# Predictions of a model fitted to DFT for real and hypothetical materials

Q: What does ML-HSE06+D3 give for monoclinic Mo7RuS16 [Cm]?
A: The estimated energy gap is 0.89 eV.